This document contains no calculations or measurements, only machine-learned estimates of what each named method would give. Some random noise has been added.

Question: For an extra Na atom between lattice sites where Ir (fcc) meets Si(001) (remark: an idealized interface), what is the segregation energy (negative when the best interface site is more stable than a site inside the semiconductor) in ML-predicted r2SCAN? Answer: about -2.0 eV.
Our ML-predicted HSE06 estimate of the pair binding strength (energy by which the neutral pair lies below its separate neutral constituents) for GaSb with a single Sb vacancy sitting right next to the O_i defect is about 2.7 eV.
System: an extra W atom between lattice sites at an interface site in the Hf2Si (CuAl2 type)/Ge(001) stack (remark: an idealized interface); functional: ML-predicted r2SCAN; energy of segregation (dopant at the optimal interface site minus dopant in the semiconductor): -3.17 eV.
For one Re atom in place of a host Ge atom immediately neighbouring P at a site normally held by Ge in Ge (Fd-3m), we find the ML-predicted HSE06 pairing energy (isolated neutral defects minus neutral pair, positive if bound) to be 1.6 eV.
Property: binding energy (separated minus paired, all defects neutral); system: the defect formed when a vacancy left by a missing N atom captures one Fe atom in an interstitial position in β-Si3N4; ML-predicted HSE06 value: 3.9 eV.
Applied to the Na(110)-on-TiSi2(001) (C54 structure) interface carrying 1.2e15 atoms/cm² of N (remark: this method has passed no lab check, and failed one on pairs that react), ML-predicted r2SCAN+rVV10 gives the work of separation after relaxation as 1.3 J/m².
As for the first-neighbour pair formed by an interstitial Na atom and W at an interstitial site in bixbyite Sc2O3, the pair dissociation energy (energy needed to split the neutral pair into isolated neutral defects) with ML-predicted HSE06 comes out at -0.5 eV.
At the ML-predicted HSE06 level, the neutral-pair binding energy (positive when the pair is more stable than its separate neutral parts) for the nearest-neighbour pair of a single La atom replacing Ga and one Ba atom in place of a host Ga atom in GaSb is 1.4 eV.
Modelling an extra Fe atom between lattice sites with Co on the Si sublattice as its nearest neighbour in SiGe, ordered as zinc blende (the real alloy is random) with ML-predicted HSE06, one finds that the pair binding strength (energy by which the neutral pair lies below its separate neutral constituents) is about 2.27 eV.
Based on ML-predicted r2SCAN, the segregation energy per atom (most stable interface position minus a position inside the semiconductor) for the Nb3Ga/Ge(110) heterointerface hosting the Mn_i defect (remark: an idealized interface) is estimated at -3.7 eV.
Turning to one Sc atom in an interstitial position sitting between the Hf5Ge3 film and the Si(111) surface (remark: an idealized interface), the ML-predicted r2SCAN interface segregation energy amounts to -3.1 eV.
Within ML-predicted HSE06, the interstitial-to-cluster binding energy for the Cl_i defect trapped by a vacancy whose nearest neighbours include four B in Ge (remark: all defects neutral) comes to about 4.8 eV.
Checked the ML-predicted HSE06 attachment energy (one extra neutral interstitial joining a neutral cluster, positive if bound) for a monovacancy with three N substituted in its first shell in germanium with interstitial W attached and got about 4.01 eV.
This section concerns one Mo atom in place of a host B atom paired with an extra Zn atom between lattice sites at nearest-neighbour distance in zinc-blende BAs, whose binding energy (drop in energy from two distant neutral defects to one neutral pair) in ML-predicted HSE06 is about 0.9 eV.
We consider bixbyite Sc2O3 containing one Bi atom in place of a host O atom and the Ta_i defect as nearest neighbours (remark: all defects neutral), for which the ML-predicted HSE06 defect-defect binding energy is 3.7 eV.
If ML-predicted r2SCAN is used for Cr(110) in contact with Ta2C(0001) (anti-CdI2 structure) across an interface containing 3.3 atoms/nm² of B (remark: not checked against measurements), the resulting relaxed separation work (lower of the values for leaving the impurity on the film or on the substrate) is 5.71 J/m².
For a defect pair in SiGe, ordered as zinc blende (the real alloy is random) with P occupying one Si site next to Cd substituting for Ge (remark: all defects neutral), the ML-predicted HSE06 binding energy is 1.8 eV.
